ML-PBE0 gives CaLaGaTiO6 (P21/m) an estimated electronic band gap of 5.74 eV. ML-DD-RSH-CAM with spin-orbit coupling predicts that Na2BeB2O5 (P21) has an estimated electronic band gap of 9.62 eV.